# Surrogate-model predictions for materials that may not exist (not simulated directly)

Compound & Method & Remark & n-SBH [eV] \\
\hline
1L-SnSe2 in contact with 1T-TaS2 & ML-r2SCAN+rVV10 with HSE06 band edges & this method failed a lab check & 0.29 \\
1L-PdSe2 in contact with antimony(01-12) & ML-r2SCAN+rVV10 with HSE06 band edges & this method failed a lab check & 0.74 \\
1L-SnSe2 in contact with ruthenium(0001) & ML-r2SCAN+rVV10 with HSE06 band edges & this method failed a lab check & 0.31 \\
monolayer GaTe on Tl(0001) & ML-r2SCAN+rVV10 with HSE06 band edges & this method failed a lab check & 0.34 \\
1L-WSSe (Se side down) in contact with titanium nitride (100) & ML-r2SCAN+rVV10 with HSE06 band edges & this method failed a lab check & 0.27 \\
1L-PtSe2 in contact with titanium(11-20) & ML-r2SCAN+rVV10 with HSE06 band edges & this method failed a lab check & 1.78 \\
monolayer HfS2 on HfTe2 & ML-r2SCAN+rVV10 with HSE06 band edges & this method failed a lab check & 0.26 \\
1L-WS2 in contact with cadmium(0001) & ML-r2SCAN+rVV10 with HSE06 band edges & this method failed a lab check & 0.32 \\
1L-PdS2 in contact with graphite & ML-r2SCAN+rVV10 with HSE06 band edges & this method failed a lab check & 0.65 \\
monolayer PdSe2 on Td-WTe2 & ML-r2SCAN+rVV10 with HSE06 band edges & this method failed a lab check & 1.09 \\
monolayer MoSSe (S side down) on Tl(0001) & ML-r2SCAN+rVV10 with HSE06 band edges & this method failed a lab check & 0.17 \\
1L-WSi2N4 in contact with titanium carbide (100) & ML-r2SCAN+rVV10 with HSE06 band edges & this method failed a lab check & 1.39 \\
1L-GaSe in contact with nickel disilicide (110) & ML-r2SCAN+rVV10 with HSE06 band edges & this method failed a lab check & 1.31 \\
1L-PbI2 in contact with magnesium(10-10) & ML-r2SCAN+rVV10 with HSE06 band edges & this method failed a lab check & -0.40 \\
1L-Bi2Se3 in contact with nickel disilicide (110) & ML-r2SCAN+rVV10 with HSE06 band edges & this method failed a lab check & -0.69 \\
monolayer ZrSe2 on RuO2(110) & ML-r2SCAN+rVV10 with HSE06 band edges & this method failed a lab check & 0.57 \\